The numbers that follow are not calculations or measurements: all are machine-learned estimates of what the specified method would give. Some random noise has been added.

Next is a pair of adjacent defects in GaP (F-43m) comprising Sb occupying one Ga site and interstitial Hf, where estimated HSE06 puts the neutral-pair binding energy at 0.97 eV.
For the nearest-neighbour pair of the B_Cd substitutional defect and the Zn-on-Cd substitution in CdTe, the binding energy (cost of moving the two defects far apart, all species neutral) at the estimated HSE06 level of theory is 0.30 eV.
If estimated HSE06 is used for monolayer MoS2 with one Na atom adsorbed on the sheet sitting right next to a single In atom replacing Mo, the resulting binding energy (neutral pair relative to its separate neutral parts, positive if bound) is 2.0 eV.
The short answer is that the estimated HSE06 pair binding energy (energy of the isolated neutral defects minus that of the neutral pair) for one Sb atom in place of a host P atom as a nearest neighbour of the F-on-P substitution in zinc-blende GaP is 0.4 eV.
For the binding energy of a single Zn atom replacing W next to the F-on-S substitution in bulk 2H-WS2 (remark: all defects neutral), estimated HSE06 yields 2.2 eV.
The predicted pair binding energy (energy of the isolated neutral defects minus that of the neutral pair) for the 1NN complex of Al substituting for Mo with interstitial H in bulk 2H-MoS2, using estimated HSE06, is 1.7 eV.
Going by estimated HSE06, the neutral-pair binding energy (positive when the pair is more stable than its separate neutral parts) for a single Ge atom replacing Te next to the Sb_Te substitutional defect in monolayer MoTe2 should be 0.9 eV.
Q: What is the estimated HSE06 defect binding energy (pair and separate parts all uncharged, positive means bound) for a pair of adjacent defects in Si2N2O (Cmc21) comprising Zn occupying one N site and interstitial Ni? A: about 4.7 eV.
The estimated HSE06 number for the pair binding energy (energy of the isolated neutral defects minus that of the neutral pair) of the Pt-on-Hf substitution and C at a site normally held by Hf on neighbouring sites in Hf0.5Zr0.5O2 in hafnia's polar orthorhombic form, with Hf and Zr in alternate (001) planes is 0.53 eV.
Evaluating the defect-pair binding energy for a pair of adjacent defects in monolayer MoS2 comprising H on the S sublattice and Bi occupying one S site (remark: all defects neutral) with estimated HSE06 gives 1.1 eV.
Note on interstitial O as a nearest neighbour of C substituting for Sn in litharge-type SnO: neutral-pair binding energy with estimated HSE06 is 1.6 eV.
For the nearest-neighbour pair of the Mo adatom and Br occupying one Se site in monolayer MoSe2, the estimated HSE06 pair dissociation energy (energy needed to split the neutral pair into isolated neutral defects) is 2.02 eV.
For the defect binding energy (pair and separate parts all uncharged, positive means bound) of the first-neighbour pair formed by Sb on the Al sublattice and Li occupying one Al site in Al2O3 (R-3c), estimated HSE06 yields about 7.5 eV.
This section concerns the nearest-neighbour configuration of interstitial Hf and the S-on-As substitution in zinc-blende AlAs (remark: all defects neutral), whose defect-defect binding energy in estimated HSE06 is about -0.19 eV.
Question: For an interstitial W atom paired with the Zr interstitial at nearest-neighbour distance in HfZrO4 (Pc) (remark: all defects neutral), what is the pair binding energy in estimated HSE06? Answer: 0.60 eV.
Here the pair stabilization energy (energy saved by combining two neutral defects into a neutral complex) for Se on the As sublattice paired with interstitial S at nearest-neighbour distance in BAs (F-43m) is given by estimated HSE06 as 1.4 eV.
In the estimated HSE06 description of the Co_i defect adjacent to interstitial Hf in Cu2O (Pn-3m), the pair binding energy (energy of the isolated neutral defects minus that of the neutral pair) is about 1.1 eV.
For the first-neighbour pair formed by Al occupying one Te site and the O_Mo substitutional defect in monolayer MoTe2 (remark: all defects neutral), estimated HSE06 gives the pair binding energy as about 3.2 eV.
